Properties predicted by machine learning for materials that may not exist (not simulated directly):

LiYTi3Zn7 (space group Ima2) was studied in ML-r²SCAN, where its reflectance at the dip minimum equals 46.7 %. BaIn2Te2S2 (space group Cccm) was studied in ML-r²SCAN+rVV10, where its B/G equals 1.86. rhombohedral CaPaSb2 (space group R-3m) was studied in ML-GGA-PBEsol, where its total density of states (TDOS) at EF equals 0.95 per eV per atom. hexagonal ScCo6Ge6 (space group P6/mmm) was studied in ML-r²SCAN, where its 550 nm reflectance equals 44.9 %. monoclinic CaNbSi2O7 (space group C2) was studied in ML-r²SCAN, where its elastic stiffness C66 equals 51.9 GPa. orthorhombic La4Pt3Sn (space group Pmm2) was studied in ML-r²SCAN, where its smallest principal Drude plasma energy ħω_p equals 1.98 eV. Within ML-r²SCAN, SrPd6Zn4 (space group P-6m2) is found to have an elastic stiffness C13 of 97 GPa. RbTl3Ca8CoTa9PaSbO39 (space group P1) was studied in ML-r²SCAN, where its tensile modulus equals 114 GPa.